Estimates, from a fitted model

For each compound: ML-estimated band gap energy [electron-volts]; ML-estimated bulk modulus [GPa]; ML-estimated volume per atom V₀ [Å³/atom]; ML-estimated heat of formation [eV per atom]
monoclinic Sr₇Fe₄O₁₂ (strontium iron oxide) [P2₁/c, monoclinic], 2.00 109 14.55 -2.57
K₃Ga₃Sn₇S₂₀ (potassium gallium tin sulfide), 2.61 24.8 25.6 -0.81
La0.94Y0.06BS3, 2.90 56 20.9 -1.56
Sr₃Dy₂P₄S₁₆, 3.14 38.2 23.6 -1.33
GeSe₅Sm₂, 1.39 59 24.6 -1.47
Ba₄IrO₆ (barium iridium oxide), 0.86 93 17.22 -2.46
Cd₀.₃Hg₀.₇S (cadmium mercury sulfide), 1.23 58 25.2 -0.39
Al₃Te₂Se, 1.99 30.4 26.9 -0.63
KBaAl₅O₉ (potassium barium aluminum oxide), 5.84 88 13.79 -3.33
YNi₄Fe₃O₁₀ (yttrium nickel iron oxide), 1.86 189 10.29 -1.83
monoclinic EuZn₄Bi₃O₁₀ (europium zinc bismuth oxide) [Cm, monoclinic], 2.51 88 14.36 -1.79
tetragonal BiSF [P4/nmm, tetragonal], 1.67 51 19.78 -1.30
LiCr₀.₅₁In₀.₄₉S₂ (lithium chromium indium sulfide), 1.79 59 17.42 -1.15
La₀.₄₃₇Li₀.₄₃₇Zn₀.₀₇₅Sr₀.₀₅TiO₃, 3.49 151 11.19 -3.31
orthorhombic BaAg₂SiSe₄ [I222, orthorhombic], 1.79 41.0 25.9 -0.90
Rb₀.₅Cs₅.₅Bi₄O₉ (rubidium cesium bismuth oxide), 2.80 23.7 25.1 -1.48